# Values estimated by a neural network for materials that may not exist

ML-r2SCAN+rVV10 with HSE06 band edges predicts that substitutional N on the S site in BaGeSiS4 (P2_1/m) (in the growth limit that most favours this defect) (remark: further charges may be stable) has an energy of defect formation with the Fermi level at the gap centre of 2.01 eV.

ML-r2SCAN+rVV10 with HSE06 band edges gives Co on Cu's site in BiCuO2 (P21/m) (in the growth that favours it most) (remark: further charges may be stable) an energy of defect formation with the Fermi level at the gap centre of 0.95 eV.

an ML model of the study of a defect (r2SCAN, against HSE06's band edges) gives a H interstitial defect in ScYTe2SeS (P1) (remark: further charges may be stable) a ΔH_f of the defect at E_F = E_VBM + E_g/2 in its most favorable growth limit of 1.34 eV.

ML-r2SCAN+rVV10 with HSE06 band edges predicts that substitutional K on the Ra site in Sc4Ra3O9 (P4/mmm) (in the growth limit that most favours this defect) (remark: further charges may be stable) has an energy of defect formation with the Fermi level at the gap centre of -0.60 eV.

ML-r2SCAN with HSE06 band edges predicts that Br on S's site in CuPt2S4 (P2/m) (in the growth that favours it most) (remark: further charges may be stable) has an energy of defect formation with the Fermi level at the gap centre of 1.19 eV.

an ML model of the study of a defect (r2SCAN, against HSE06's band edges) predicts that substitutional Cr on the Ti site in zinc metatitanate (R3c) (remark: further charges may be stable) has a ΔH_f of the defect at E_F = E_VBM + E_g/2 in its most favorable growth limit of 0.32 eV.

ML-r2SCAN with HSE06 band edges predicts that an In vacancy in GaIn4ZnLa9O22 (Ia-3) (in the growth limit that most favours this defect) (remark: further charges may be stable) has an energy of defect formation with the Fermi level at the gap centre of 2.97 eV.

ML-r2SCAN with HSE06 band edges predicts that a H interstitial defect in strontium molybdate (I4_1/a) (in the growth limit that most favours this defect) (remark: further charges may be stable) has an energy of defect formation with the Fermi level at the gap centre of 0.68 eV.

ML-r2SCAN+rVV10 with HSE06 band edges predicts that Se on the Cd site in CdMgSe2 (P-4m2) (in the growth limit that most favours this defect) (remark: further charges may be stable) has an energy of defect formation with the Fermi level at the gap centre of 1.69 eV.

an ML model of the study of a defect (r2SCAN+rVV10, against HSE06's band edges) predicts that P on Te's site in Ga7Te10 (R32) (remark: further charges may be stable) has a ΔH_f of the defect at E_F = E_VBM + E_g/2 in its most favorable growth limit of 0.46 eV.

ML-r2SCAN+rVV10 with HSE06 band edges predicts that interstitial Pb in PbCsBSe3 (P2_13) (in the growth limit that most favours this defect) (remark: further charges may be stable) has an energy of defect formation with the Fermi level at the gap centre of 1.96 eV.

ML-r2SCAN with HSE06 band edges gives substitutional As on the I site in La2DyO4I (P4/mmm) (in the growth limit that most favours this defect) (remark: further charges may be stable) an energy of defect formation with the Fermi level at the gap centre of 1.29 eV.

ML-r2SCAN with HSE06 band edges gives substitutional Mn on the Bi site in V3BiSr2O11 (P-1) (in the growth limit that most favours this defect) (remark: further charges may be stable) an energy of defect formation with the Fermi level at the gap centre of 0.65 eV.

an ML model of the study of a defect (r2SCAN, against HSE06's band edges) predicts that Re on V's site in V5Cr2Bi3Sb2O28 (Pnna) (remark: further charges may be stable) has a ΔH_f of the defect at E_F = E_VBM + E_g/2 in its most favorable growth limit of -0.08 eV.

an ML model of the study of a defect (r2SCAN+rVV10, against HSE06's band edges) gives substitutional Zn on the Ga site in Al3GaSb4 (P-43m) (remark: further charges may be stable) a ΔH_f of the defect at E_F = E_VBM + E_g/2 in its most favorable growth limit of 0.00 eV.

an ML model of the study of a defect (r2SCAN+rVV10, against HSE06's band edges, with one trapped carrier's self-interaction removed) gives substitutional S on the P site in SnP2N4 (Cmm2) (remark: further charges may be stable) a ΔH_f of the defect at E_F = E_VBM + E_g/2 in its most favorable growth limit of 4.07 eV.